Surrogate-model predictions

Cs2P3(001) with a TaNi3(010) overlayer by ML-estimated r2SCAN+rVV10 (remark: this method failed a lab check: work of separation) => work of separation 0.55 J/m²
Pm-3m SrMg(111) on R-3 CrI3(0001) by ML-estimated r2SCAN+rVV10 (remark: this method failed a lab check: work of separation) => work of separation 0.79 J/m²
HfRu(100) with a tantalum diboride (0001) overlayer by ML-estimated r2SCAN+rVV10 => work of separation 5.62 J/m²
dysprosium dihydride (111) with a Ni3Sn4(100) overlayer by ML-estimated r2SCAN+rVV10 => work of separation 2.12 J/m²
Fd-3m Pd13Te3(100) on Fm-3m ScSe(100) by ML-estimated r2SCAN+rVV10 => work of separation 2.35 J/m²
iron platinum (100) with an ErMg(111) overlayer by ML-estimated r2SCAN+rVV10 => work of separation 3.9 J/m²
potassium sulfate (100) with a Pt2Ge(11-21) overlayer by ML-estimated r2SCAN+rVV10 (remark: this method failed a lab check: work of separation) => work of separation 0.38 J/m²
palladium(100) with a LaCu2(10-11) overlayer by ML-estimated r2SCAN+rVV10 => work of separation 3.94 J/m²
Mg-terminated potassium magnesium fluoride (001) with a lanthanum(001) overlayer by ML-estimated r2SCAN+rVV10 (remark: this method failed a lab check: a work of adhesion's change between two substrates) => work of separation 0.53 J/m²
P-421m BaS3(100) on P3121 Se(10-10) by ML-estimated r2SCAN+rVV10 => work of separation 0.32 J/m²
MnGa(001) with a Pt3Si(10-1) overlayer by ML-estimated r2SCAN+rVV10 => work of separation 4.04 J/m²
Ag(001) on HfO2(−111) (baddeleyite structure) by ML-estimated r2SCAN+rVV10 (remark: this method failed a lab check: a work of adhesion's change between two substrates) => work of separation 0.82 J/m²
K2HgO2(110) with a lithium fluoride (100) overlayer by ML-estimated r2SCAN+rVV10 => work of separation 0.31 J/m²
Sr2ZnN2(001) with a Hf5Ge3(10-10) overlayer by ML-estimated r2SCAN+rVV10 (remark: this method failed a lab check: work of separation) => work of separation 1.77 J/m²
barium sulfide (100) with a ZnO2H2(101) overlayer by ML-estimated r2SCAN+rVV10 => work of separation 0.62 J/m²
osmium diboride (210) with a titanium(0001) overlayer by ML-estimated r2SCAN+rVV10 (remark: this method has passed no lab check, and failed one on pairs that react) => work of separation 5.1 J/m²
Fm-3m K2S(110) on R-3c LaAlO3(10-14) by ML-estimated r2SCAN+rVV10 => work of separation 0.74 J/m²
copper indium diselenide (110) with a bismuth indate (100) overlayer by ML-estimated r2SCAN+rVV10 => work of separation 0.98 J/m²
indium bismuthide (102) with a protactinium(110) overlayer by ML-estimated r2SCAN+rVV10 => work of separation 1.78 J/m²
hexagonal niobium nitride (10-12) with a scandium trialuminide (111) overlayer by ML-estimated r2SCAN+rVV10 => work of separation 3.3 J/m²
tellurium trioxide (0001) with a molybdenum(110) overlayer by ML-estimated r2SCAN+rVV10 (remark: this method failed a lab check: work of separation) => work of separation 5.9 J/m²
Pd7Se4(110) with a bismuth(01-12) overlayer by ML-estimated r2SCAN+rVV10 => work of separation 1.48 J/m²
strontium oxide (001) with a cobalt aluminide (110) overlayer by ML-estimated r2SCAN+rVV10 (remark: this method failed a lab check: a work of adhesion's change between two substrates) => work of separation 0.92 J/m²
RbHoSe2(0001) with a strontium(10-10) overlayer by ML-estimated r2SCAN+rVV10 (remark: this method failed a lab check: work of separation) => work of separation 0.82 J/m²
Fm-3m Ir(110) on R-3m Pt3Te4(0001) by ML-estimated r2SCAN+rVV10 => work of separation 2.38 J/m²
YCu5(10-10) with a cobalt aluminide (111) overlayer by ML-estimated r2SCAN+rVV10 => work of separation 3.47 J/m²
SrAs(10-10) with a sodium selenide (111) overlayer by ML-estimated r2SCAN+rVV10 => work of separation 0.57 J/m²
TbZn(110) with a Ti3B4(001) overlayer by ML-estimated r2SCAN+rVV10 => work of separation 2.72 J/m²
hexagonal cobalt(10-10) with a titanium monosilicide (001) overlayer by ML-estimated r2SCAN+rVV10 => work of separation 3.65 J/m²
TiGa3(101) with a titanium(10-10) overlayer by ML-estimated r2SCAN+rVV10 => work of separation 4.17 J/m²
Ga(010) on SnO2-ended BaSnO3(001) (cubic perovskite structure) by ML-estimated r2SCAN+rVV10 (remark: this method failed a lab check: a work of adhesion's change between two substrates) => work of separation 1.63 J/m²
R32 Ni3S2(10-11) on Cmcm Ta3N5(001) by ML-estimated r2SCAN+rVV10 (remark: this method failed a lab check: work of separation) => work of separation 1.11 J/m²